# Approximate values from a learned model for materials that may not exist

ML-r2SCAN meta-GGA gives Co and Nb on each other's sites in NbCo3 [Pm-3m] (charge: 0) a close anti-site pair energy of 1.66 eV. ML-r2SCAN meta-GGA gives Co and Ni on each other's sites in rhombohedral NiCoO3 [R3] (charge: 0) a close anti-site pair energy of 0.25 eV. ML-r2SCAN meta-GGA gives Na and As on each other's sites in orthorhombic Na3AsS4 [Pmn2_1] (charge: 0) a close anti-site pair energy of 3.15 eV. ML-r2SCAN meta-GGA predicts that Mg and Sb on each other's sites in tetragonal CaMgSbF [P4/nmm] (charge: 0) has a close anti-site pair energy of 4.48 eV. ML-r2SCAN meta-GGA gives Pa and Pt on each other's sites in cubic PaPt3 [Pm-3m] (charge: 0) a close anti-site pair energy of 3.26 eV. ML-r2SCAN meta-GGA gives H and C on each other's sites in monoclinic CH4LiN3 [P2_1/c] (charge: 0) a close anti-site pair energy of 2.00 eV. ML-r²SCAN+rVV10 gives Co and Si on each other's sites in tetragonal MgCoSi [P4/nmm] (charge: 0) a close anti-site pair energy of 2.83 eV. ML-r2SCAN meta-GGA gives Si and Nb on each other's sites in tetragonal Nb2Si [P4_2/mnm] (charge: 0) a close anti-site pair energy of 3.83 eV.